Rough figures, taken from calculations and perturbed at random

Q: What does approximate HSE06 give for substitutional Y on the Al site in the first coordination shell of O at a site normally held by N in wurtzite AlN in P63mc?
A: The position of the +1/-1 level above the VBM is 5.39 eV.

Task: estimate the approximate HSE06 result for a nearest-neighbor pair of an O interstitial and a Sn atom occupying a Hf site in monoclinic HfO2.
Answer: (+2/+1) level measured from the valence band maximum 1 eV

Q: What does approximate HSE06 give for Be at a site normally held by Si immediately neighbouring B substituting for Si in 4H-SiC?
A: The energy of the 0/-1 transition above the valence band top is 0.28 eV.

Q: What does approximate HSE06 give for one Zn atom in place of a host Al atom and an empty Al lattice site side by side in alpha-Al2O3 in R-3c (remark: Zn_Al–v_Al(+1) can rearrange into a lower defect; Zn_Al–v_Al(0) can rearrange into a lower defect; Zn_Al–v_Al can rearrange into a lower defect)?
A: The E(+1/0) − E_VBM is 0.46 eV.

Task: estimate the approximate HSE06 result for the N_Si-Ni_i complex in silicon (remark: the host may rearrange around N_Si–Ni_i(0); the host may rearrange around N_Si–Ni_i(-1)).
Answer: location of ε(0/-1) above the valence band edge 0.43 eV

Q: What does approximate HSE06 give for a nearest-neighbor pair of the B vacancy and C at a B site in c-BN?
A: The 0/-1 ionization level above the VBM is 2.81 eV.

Task: estimate the approximate HSE06 result for the Al_Ga-Li_Ga complex in wurtzite GaN.
Answer: +1/0 charge-state transition energy above the VBM -0.28 eV

Q: What does approximate HSE06 give for the 1NN complex of substitutional N on the O site with Sc substituting for Zr in monoclinic ZrO2 in P21/c (remark: the host may rearrange around N_O–Sc_Zr(+3))?
A: The +3/+2 ionization level above the VBM is 1.74 eV.